Calculated results with some random noise added

α-Al2O3, Cl on O's site next to Hf on Al's site / approximate HSE06 (remark: Cl_O–Hf_Al(0) has rearranged away from the named sites; the host may rearrange around Cl_O–Hf_Al(0)) / transition level above valence band (+1/0): 6.62 eV
zinc-blende BAs, W_int with charge 0 / approximate r2SCAN (remark: In r2SCAN the search met a form with two or more host atoms on other elements' sites, 2.8 eV under the path's top) / diffusion barrier (in all three dimensions): 3.98 eV